Estimates, from a fitted model

Columns: ML-estimated refractive index; ML-estimated volume modulus [GPa]
Br20Cs6MgPd3: 2.3 12.6
Tl2Mn2Cr3O12: 2.4 50.0
Cr4MgS6Te: 3.3 70
Zn2H2CO5: 1.7 65
SrBeF4: 1.4 59
ZrCdS3: 2.8 63
NbTe4Tl3: 3.6 21.0
BBa6BrO7: 1.9 59
La3N5Nb2S2: 3.2 127
Br5IrRb2: 1.9 13.5
Al2Cl8Zn: 1.6 11.0
Cr2O5Si: 2.0 161
Ca2FeH4O10P2: 1.6 74
NaNd(WO4)2 (C2/c): 2.0 105
AgF4Sc (Pnma, #62): 1.6 73
I3LiNi: 2.3 17.7
ClCo: 2.1 30.2
Cs2SeI4: 2.2 8.5
Sr3H16C3Cr4N2O14: 1.8 48.4
BaBr2H6N2: 1.7 21.0
LiHgCl3(H2O)2: 1.7 19.3
La2Y2Ti3O12: 2.3 153
Al2Ge3Mn3O12: 1.9 172
AlRbTe2: 2.3 16.4